Learned estimates of DFT results for known or invented materials (not first-principles results).

trigonal TaRu3Ga2 in P-3m1, No. 164, (0001) surface by ML-r2SCAN => work function Φ 4.7 eV
amorphous Al-doped BaO (10 cation % Al) by ML-r2SCAN (remark: a learned potential made the glass) => static dielectric constant ε_0 18
two-layer BiCl3 slab by ML-r²SCAN+rVV10 (remark: this method failed a lab check) => work of adhesion (W_ad) 0.19 J/m²
orthorhombic Ni6PdCu5 in Immm, No. 71 by ML-r2SCAN => ΔE_f 0.1 eV/atom
cubic La6CoTe2 in Im-3m, No. 229 by ML-PBEsol => compression modulus 49 GPa
monoclinic Ti4CrNiPt18 in P21/m, No. 11 by ML-r2SCAN => predicted band gap 0.0 eV
monoclinic Ce2MnSe4 in P21, No. 4 by ML-r²SCANh => static ε_r 19
rhombohedral Ba3Er4O9 in R32, No. 155 by ML-HSE06 => clamped-ion dielectric permittivity ε(∞) 3.7
trigonal BaRuPoO6 in P312, No. 149 by ML-PBE0 => static ε_r 17
tetragonal trisodium heptaphosphide in P41, No. 76, (110) surface by ML-r2SCAN => γ_surf 0.3 J/m²
P6222 NbGe2(0001) on Pnma GeS(100) by ML-r²SCAN+rVV10 with HSE06 band edges (remark: this method failed a lab check) => Φ_Bn 0.8 eV
a-ZrO2–crystalline Re3Pd interface, interfacial oxygen 7 nm⁻² by ML-r2SCAN (remark: a learned potential made the glass; this method failed a lab check) => effective work function 5.2 eV